Machine-learning estimates, not calculations

| crystal | method | remark | result |
|---|---|---|---|
| ferroelectric orthorhombic ZrO2(210) with a hexagonal Cr2AlC(0001) overlayer | ML-estimated r2SCAN+rVV10 | this method failed a lab check: work of separation | separation work 1.8 J m⁻² |
| Pm-3n Nb3Sn(110) on P-4m2 HgCdTe2(100) [zincblende (110)] | ML-estimated r2SCAN+rVV10 | this method failed a lab check: work of separation | separation work 2.5 J m⁻² |
| P63/mmc Tm(10-11) on P42/nmc HfO2(101) | ML-estimated r2SCAN+rVV10 | this method failed a lab check: work of separation | separation work 2.4 J m⁻² |
| chalcopyrite-type CuPN2(101) with a δ-NbN(100) overlayer | ML-estimated r2SCAN+rVV10 | this method failed a lab check: work of separation | separation work 2.2 J m⁻² |
| monoclinic LaNbO4(010) with a hexagonal MgTe(11-20) overlayer | ML-estimated r2SCAN+rVV10 | - | separation work 0.8 J m⁻² |
| CrB-structured TaB(101) covered by Nb(110) | ML-estimated r2SCAN+rVV10 | this method has passed no lab check, and failed one on pairs that react | ideal work of separation (W_sep) 4.6 J m⁻² |
| cubic AgBr(100) with a hexagonal MoN(10-10) overlayer | ML-estimated r2SCAN+rVV10 | this method failed a lab check: work of separation | separation work 1.1 J m⁻² |
| rhombohedral SbI3(0001) with a cubic GaP(111)A overlayer | ML-estimated r2SCAN+rVV10 | - | separation work 0.5 J m⁻² |
| tetragonal TaO2(110) with a CsCl-type YbIn(110) overlayer | ML-estimated r2SCAN+rVV10 | - | separation work 1.9 J m⁻² |
| rhombohedral Bi2Se3(0001) with a fcc Co(111) overlayer | ML-estimated r2SCAN+rVV10 | this method failed a lab check: work of separation | separation work 1.2 J m⁻² |
| tetragonal Zr5Te4(100) with a B2 PrMg(110) overlayer | ML-estimated r2SCAN+rVV10 | - | separation work 1.2 J m⁻² |
| P4/mmm FePt(100) on Im-3m Mo(110) | ML-estimated r2SCAN+rVV10 | - | separation work 4.8 J m⁻² |
| hexagonal CuS(0001) with a cubic BaMoO3(111) overlayer | ML-estimated r2SCAN+rVV10 | - | separation work 2.6 J m⁻² |
| rhombohedral PdCoO2(01-15) with a bcc Li(100) overlayer | ML-estimated r2SCAN+rVV10 | - | separation work 3.7 J m⁻² |
| Mg(0001) on Ni2B(112) (CuAl2 structure) | ML-estimated r2SCAN+rVV10 | this method has passed no lab check, and failed one on pairs that react | ideal work of separation (W_sep) 3 J m⁻² |
| Pm-3m SrMg(100) on Cmcm YGe(001) | ML-estimated r2SCAN+rVV10 | - | separation work 1.6 J m⁻² |
| rhombohedral Bi(0001) with a cubic Nb3Sn(111) overlayer | ML-estimated r2SCAN+rVV10 | - | separation work 1.9 J m⁻² |
| hexagonal VB2(10-11) with a fcc Th(111) overlayer | ML-estimated r2SCAN+rVV10 | - | separation work 3.2 J m⁻² |
| P63/mmc Mg(0001) on Pm-3n Nb3Au(100) | ML-estimated r2SCAN+rVV10 | - | separation work 2.5 J m⁻² |
| In2O3(01−12) (corundum type) covered by Ni(111) | ML-estimated r2SCAN+rVV10 | this method failed a lab check: a work of adhesion's change between two substrates | ideal work of separation (W_sep) 2.1 J m⁻² |
| monoclinic Ba2ZnO3(010) with a tetragonal CuMnAs(100) overlayer | ML-estimated r2SCAN+rVV10 | this method failed a lab check: work of separation | separation work 0.7 J m⁻² |
| fcc Au(111) with a cubic LaPt2(111) overlayer | ML-estimated r2SCAN+rVV10 | - | separation work 2.7 J m⁻² |
| rhombohedral NaErS2(10-11) with a tetragonal HfH2(101) overlayer | ML-estimated r2SCAN+rVV10 | this method failed a lab check: work of separation | separation work 1 J m⁻² |
| Im-3m Cr(100) on I4/mmm Gd2BiO2(001) | ML-estimated r2SCAN+rVV10 | - | separation work 2.3 J m⁻² |
| P-6m2 NbN(10-10) on Fm-3m Co2MnAl(100) | ML-estimated r2SCAN+rVV10 | - | separation work 4 J m⁻² |
| P-4m2 AlGaAs2(100) [zincblende (110)] on C2/m Gd3BiO3(100) | ML-estimated r2SCAN+rVV10 | - | separation work 1.4 J m⁻² |
| B2 HoRh(110) with a TaN(10-11) (P-6m2) overlayer | ML-estimated r2SCAN+rVV10 | - | separation work 3.5 J m⁻² |
| P63/mmc TiSe(10-10) on Fm-3m TaN(100) | ML-estimated r2SCAN+rVV10 | - | separation work 1.3 J m⁻² |
| orthorhombic Ge2ON2(110) with a cubic SrTl(111) overlayer | ML-estimated r2SCAN+rVV10 | this method failed a lab check: work of separation | separation work 2.7 J m⁻² |
| hexagonal AuSn(0001) with a B2 TiRe(111) overlayer | ML-estimated r2SCAN+rVV10 | - | separation work 4.4 J m⁻² |
| L21 Co2MnAl(110) with a rhombohedral LiPb(11-20) overlayer | ML-estimated r2SCAN+rVV10 | - | separation work 1.9 J m⁻² |
| cubic YSe(100) with a CsCl-type LiTl(110) overlayer | ML-estimated r2SCAN+rVV10 | - | separation work 0.7 J m⁻² |